Ga₄CaS₇ (Pmn2₁, orthorhombic) by ML-r2SCAN meta-GGA => estimated derivative of the smallest direct gap with respect to ln V 0.48 eV
cobalt sulfarsenide (P2₁3, cubic) by ML-r2SCAN meta-GGA => estimated derivative of the smallest direct gap with respect to ln V -0.92 eV
palladium disulfide (P3̄m1, trigonal) by ML-r2SCAN+rVV10 => estimated derivative of the smallest direct gap with respect to ln V 3.81 eV
InLiPO₄F (Cc, monoclinic) by ML-r2SCAN meta-GGA => estimated derivative of the smallest direct gap with respect to ln V -6.11 eV